Surrogate-model predictions

Compound  Method  Remark  W$_{sep}$ [J/m2]
Mg(0001) on YVO4(100) (zircon structure)  ML-predicted r²SCAN+rVV10  this method failed a lab check: a work of adhesion's change between two substrates  0.7
Nb$_2$GaC(0001) on top of HfTe$_5$(021)  ML-predicted r²SCAN+rVV10  -  2.4
P-6m2 MoP(10-11) on R-3m PdCoO2(0001)  ML-predicted r²SCAN+rVV10  -  4.7
Fd-3m LuRh2(110) on I-42m Cu2ZnGeS4(110)  ML-predicted r²SCAN+rVV10  this method failed a lab check: work of separation  2.3
Ga(010) coating on SnO$_2$(101)  ML-predicted r²SCAN+rVV10  this method failed a lab check: a work of adhesion's change between two substrates  2
Li$_2$CeP$_2$(10-11) on top of RbYS$_2$(10-11)  ML-predicted r²SCAN+rVV10  -  0.9
ScB$_{12}$(100) on top of HfC(100)  ML-predicted r²SCAN+rVV10  -  3.2
Zn(0001) on top of Ni$_3$Si(111)  ML-predicted r²SCAN+rVV10  -  2.9
Pa(110) on top of LaOS(110)  ML-predicted r²SCAN+rVV10  this method failed a lab check: work of separation  3.3
P6/mmm CoSn(0001) on Im-3m Ta(110)  ML-predicted r²SCAN+rVV10  -  5.1
Re(0001) on TaN(001) (rock salt structure)  ML-predicted r²SCAN+rVV10  this method has passed no lab check, and failed one on pairs that react  3.8
Sm(0001) on top of Y$_5$Ge$_3$(10-10)  ML-predicted r²SCAN+rVV10  -  2.3
SrHg(111) on top of ZrB$_2$(10-11)  ML-predicted r²SCAN+rVV10  -  1.8
Fm-3m Fe3Si(110) on Fm-3m RbCl(110)  ML-predicted r²SCAN+rVV10  this method failed a lab check: work of separation  0.4
Ir(110) on top of tetragonal BaTiO$_3$(100)  ML-predicted r²SCAN+rVV10  this method failed a lab check: work of separation  2.2
Pd$_5$B$_2$(201) on top of NiAs(10-10)  ML-predicted r²SCAN+rVV10  -  2.2